Rough figures, taken from calculations and perturbed at random

Compound & Symmetry & Case & Theory & Remark & Result \\
\hline
2H-aluminium nitride & - & boron–gallium complex (BAl–GaAl) & approximate HSE06 hybrid DFT & - & E$_{b}$ for (B$_{\mathrm{Al}}$-Ga$_{\mathrm{Al}}$)[0] from B$_{\mathrm{Al}}$[0] + Ga$_{\mathrm{Al}}$[0] (energy released on pairing) 0.32 eV \\
corundum (aluminium oxide) & - & calcium–lanthanum complex (CaAl–LaAl) & approximate HSE06 hybrid DFT & the host may rearrange around Ca_Al–La_Al(+1) & trap level E$_{t}$ − E$_{v}$ (+1/0) 1.06 eV \\
wurtzite beryllia & - & fluorine–fluorine complex (FO–FO) & approximate HSE06 hybrid DFT & - & E$_{b}$ for (F$_{\mathrm{O}}$-F$_{\mathrm{O}}$)[-2] from F$_{\mathrm{O}}$[-1] + F$_{\mathrm{O}}$[-1] (energy released on pairing) 0.76 eV \\
cubic carbon (C) & #227 & boron–tin complex (BC–SnC) & approximate HSE06 hybrid DFT & - & trap level E$_{t}$ − E$_{v}$ (+1/0) 1.64 eV \\
wurtzite GaN & P63mc & Cd on Ga's site next to interstitial Li & approximate HSE06 hybrid DFT & - & E$_{b}$ for (Cd$_{\mathrm{Ga}}$-Li$_{\mathrm{i}}$)[+1] from Cd$_{\mathrm{Ga}}$[0] + Li$_{\mathrm{i}}$[+1] (energy released on pairing) -0.23 eV \\
2H-molybdenum(IV) sulfide & #194 & phosphorus–hydrogen complex (P$_{\mathrm{S}}$–H$_{\mathrm{i}}$) & approximate HSE06 hybrid DFT & - & E$_{b}$ for neutral pair from neutral constituents (energy released on pairing) 3.06 eV \\
baddeleyite (zirconium oxide) & - & germanium–scandium complex (GeZr–ScZr) & approximate HSE06 hybrid DFT & - & trap level E$_{t}$ − E$_{v}$ (0/-1) 0.9 eV \\
monoclinic hafnium dioxide & - & sulfur–scandium complex (SO–ScHf) & approximate HSE06 hybrid DFT & a level of S_O–Sc_Hf may be missing & E$_{b}$ for Fermi level at the conduction band minimum (energy released on pairing) 0.17 eV \\
beta-Ga2O3 & C2/m & Be on Ga's site next to N on O's site & approximate HSE06 hybrid DFT & Be_Ga–N_O(+4) has rearranged away from the named sites; Be_Ga–N_O(+4) may not be converged; the host may rearrange around Be_Ga–N_O(+4) & E$_{b}$ for (Be$_{\mathrm{Ga}}$-N$_{\mathrm{O}}$)[+4] from Be$_{\mathrm{Ga}}$[0] + N$_{\mathrm{O}}$[+4] (energy released on pairing) 1.85 eV \\
4H-carborundum & - & beryllium–chlorine complex (BeSi–ClC) & approximate HSE06 hybrid DFT & - & trap level E$_{t}$ − E$_{v}$ (0/-1) 3.08 eV \\
orthorhombic disilicon dinitride oxide & #36 & diffusion of interstitial iron, neutral charge state, unpaired electrons: 2 & approximate HSE06 hybrid DFT & - & migration barrier along [0 0 1] 0.61 eV \\
rock-salt tantalum monocarbide & #225 & vacancy-assisted diffusion of substitutional rhenium on tantalum sites & approximate r2SCAN meta-GGA & The lowest form has the vacancy as far from the guest as the definition allows, so they may repel, and be kept together only by the definition & 3D migration barrier 4.97 eV \\
B4 zinc(II) oxide & - & sodium–vacancy complex (NaZn–VO) & approximate HSE06 hybrid DFT & a level of Na_Zn may be missing & E$_{b}$ for (Na$_{\mathrm{Zn}}$-V$_{\mathrm{O}}$)[-1] from Na$_{\mathrm{Zn}}$[-1] + V$_{\mathrm{O}}$[0] (energy released on pairing) 0.39 eV \\
alpha-calcium difluoride & - & oxygen–vacancy complex (OF–VCa) & approximate HSE06 hybrid DFT & O_F–v_Ca can rearrange into a lower defect; the host may rearrange around O_F(+1); the host may rearrange around v_Ca(+1); a lower state of v_Ca(+1) may be missing & E$_{b}$ for (O$_{\mathrm{F}}$-V$_{\mathrm{Ca}}$)[+2] from O$_{\mathrm{F}}$[+1] + V$_{\mathrm{Ca}}$[+1] (energy released on pairing) 2.27 eV \\
zinc-blende gallium(III) phosphide & #216 & diffusion of interstitial indium, 1+ charge state & approximate r2SCAN meta-GGA & - & 3D migration barrier 1.29 eV \\
hexagonal boron nitride & #194 & diffusion of interstitial silver, 1+ charge state & approximate r2SCAN meta-GGA & - & migration barrier in the (0 0 1) plane 0.21 eV \\
diamond-cubic Ge & Fd-3m & S on Ge's site next to S on Ge's site & approximate HSE06 hybrid DFT & - & E$_{b}$ for Fermi level at the conduction band minimum (energy released on pairing) 1.76 eV \\
diamond cubic elemental silicon & - & aluminum–tin complex (AlSi–SnSi) & approximate HSE06 hybrid DFT & - & E$_{b}$ for (Al$_{\mathrm{Si}}$-Sn$_{\mathrm{Si}}$)[-1] from Al$_{\mathrm{Si}}$[-1] + Sn$_{\mathrm{Si}}$[0] (energy released on pairing) -0.6 eV \\
anatase TiO2 & I41/amd & Mg on Ti's site next to N on O's site & approximate HSE06 hybrid DFT & - & E$_{b}$ for (Mg$_{\mathrm{Ti}}$-N$_{\mathrm{O}}$)[0] from Mg$_{\mathrm{Ti}}$[-2] + N$_{\mathrm{O}}$[+2] (energy released on pairing) 0.63 eV \\
monoclinic indium gallium zinc oxide (InGaZnO$_{4}$) & #10 & tungsten–vacancy complex (WIn–VIn), an ordered alloy & approximate HSE06 hybrid DFT & - & E$_{b}$ for (W$_{\mathrm{In}}$-V$_{\mathrm{In}}$)[-1] from W$_{\mathrm{In}}$[+2] + V$_{\mathrm{In}}$[-3] (energy released on pairing) 2.9 eV \\
cubic gallium(III) arsenide & - & beryllium–vacancy complex (BeGa–VGa) & approximate HSE06 hybrid DFT & Be_Ga–v_Ga can rearrange into a lower defect & trap level E$_{t}$ − E$_{v}$ (-1/-2) 0.17 eV \\
cubic scandium(III) oxide & #206 & magnesium–vacancy complex (MgSc–VO) & approximate HSE06 hybrid DFT & - & E$_{b}$ for neutral pair from neutral constituents (energy released on pairing) 3.96 eV \\
β-trisilicon tetranitride & #176 & diffusion of interstitial phosphorus, 1- charge state & approximate r2SCAN meta-GGA & - & migration barrier along [0 0 1] 0.11 eV \\
rock-salt magnesia & - & fluorine–scandium complex (FO–ScMg) & approximate HSE06 hybrid DFT & at or just beyond a band edge in HSE06 & trap level E$_{t}$ − E$_{v}$ (0/-1) 6.34 eV \\
hafnon (hafnium orthosilicate) & - & fluorine–vacancy complex (FO–VO) & approximate HSE06 hybrid DFT & - & E$_{b}$ for Fermi level in the middle of the gap (energy released on pairing) 0.26 eV \\
HfZrO4 & Pc & La on Zr's site next to a vacancy of O, an ordered alloy & approximate HSE06 hybrid DFT & - & trap level E$_{t}$ − E$_{v}$ (-1/-3) 5.51 eV \\
hexagonal lanthanum(III) oxide & #164 & fluorine–strontium complex (FO–SrLa) & approximate HSE06 hybrid DFT & - & trap level E$_{t}$ − E$_{v}$ (0/-2) 5.29 eV \\
rhombohedral perovskite lanthanum aluminum oxide & - & nitrogen–vacancy complex (NO–VO) & approximate HSE06 hybrid DFT & - & E$_{b}$ for neutral pair from neutral constituents (energy released on pairing) 2.37 eV \\